ML-r2SCAN meta-GGA gives AlIn2LaZn4 in #156 a Q_LSP (−ε′/ε″) at 633 nm of 0.4.
ML-r²SCAN+rVV10 gives FeIr2SbSr7 in #38 a Q_LSP (−ε′/ε″) at 633 nm of 0.0.
ML-r2SCAN meta-GGA gives AlPd2Y2 in #71 a Q_LSP (−ε′/ε″) at 633 nm of 0.6.
ML-r2SCAN meta-GGA predicts that FGa6V2 in #12 has a Q_LSP (−ε′/ε″) at 633 nm of 0.0.
ML-r2SCAN meta-GGA gives Ba20Ca2Pd15Pt10Sr3 in #123 a Q_LSP (−ε′/ε″) at 633 nm of 0.0.
ML-r2SCAN meta-GGA gives MgPdAl3 in P21/m a Q_LSP (−ε′/ε″) at 633 nm of 0.5.
ML-r2SCAN meta-GGA gives SbTa in #129 a Q_LSP (−ε′/ε″) at 633 nm of 0.0.
ML-r2SCAN meta-GGA predicts that AuGe2NiSr in #119 has a Q_LSP (−ε′/ε″) at 633 nm of 0.0.
ML-r2SCAN meta-GGA gives Au4KNa in #216 a Q_LSP (−ε′/ε″) at 633 nm of 1.6.
ML-r2SCAN meta-GGA gives RhScTi in #189 a Q_LSP (−ε′/ε″) at 633 nm of 0.0.
ML-r2SCAN meta-GGA predicts that FeNiOV15 in #65 has a Q_LSP (−ε′/ε″) at 633 nm of 0.1.
ML-r2SCAN meta-GGA predicts that Al4CaSr5 in #123 has a Q_LSP (−ε′/ε″) at 633 nm of 0.8.
ML-r2SCAN meta-GGA predicts that CaLa5Y6 in #12 has a Q_LSP (−ε′/ε″) at 633 nm of 0.4.
ML-r2SCAN meta-GGA gives Al4LiV in #12 a Q_LSP (−ε′/ε″) at 633 nm of 0.0.
ML-r2SCAN meta-GGA predicts that Ba2Pd3Si5 in Ibam has a Q_LSP (−ε′/ε″) at 633 nm of 0.3.
ML-r2SCAN meta-GGA predicts that Sc2N in R-3m has a Q_LSP (−ε′/ε″) at 633 nm of 0.1.
ML-r2SCAN meta-GGA gives NdIn3SnAu in Cmcm a Q_LSP (−ε′/ε″) at 633 nm of 0.5.
ML-r2SCAN meta-GGA predicts that Cu2Ga2IrPd in #215 has a Q_LSP (−ε′/ε″) at 633 nm of 0.3.
ML-r2SCAN meta-GGA predicts that Cu3MgY2 in #63 has a Q_LSP (−ε′/ε″) at 633 nm of 0.9.
ML-r2SCAN meta-GGA gives Al2Ir8Si in #12 a Q_LSP (−ε′/ε″) at 633 nm of 0.0.
ML-r2SCAN meta-GGA gives Ga4Y2Zn3 in #12 a Q_LSP (−ε′/ε″) at 633 nm of 0.1.
ML-r2SCAN meta-GGA predicts that Ni4SrY in #216 has a Q_LSP (−ε′/ε″) at 633 nm of 0.3.
ML-r2SCAN meta-GGA predicts that Nb6PtTa5 in #65 has a Q_LSP (−ε′/ε″) at 633 nm of 0.4.
ML-r2SCAN meta-GGA gives Ga3Mn2Sc3 in #63 a Q_LSP (−ε′/ε″) at 633 nm of 0.1.